{"compound": "a-Ge–Sb–Te (12 at.% Ge, 45 at.% Sb and 43 at.% Te)", "method": "ML-r2SCAN+rVV10", "remark": "a learned potential made the glass", "Young's modulus [GPa]": 24.7}